# Estimates from a network trained on simulations for possibly hypothetical materials (not simulated directly)

amorphous SiO2/HfO2 with an oxide layer of 50% Pt and 50% U
functional: ML-DFT-r2SCAN
remark: a learned potential made the glass; this method failed a lab check; the HfO2 is largely crystalline
threshold voltage shift: -0.31 V

junction between ZnS0.875Se0.125 and ZnS, strained to GaAs0.75Sb0.25 (001)
functional: ML-HSE06 + SOC
remark: this method failed a lab check
valence-band edge of ZnS0.875Se0.125 above that of ZnS: 0.1 eV

Sr2Mn2Sb2O (P63/mmc)
functional: ML-r2SCAN+rVV10
remark: without LO-TO splitting
highest phonon wavenumber at q = 0 (without LO–TO splitting): 658 1/cm

Sn(100) deposited on Sn-terminated 211 MAX-type Zr2SnC(0001)
functional: ML-r2SCAN+rVV10
remark: this method failed a lab check
ideal work of separation: 1.4 J m⁻²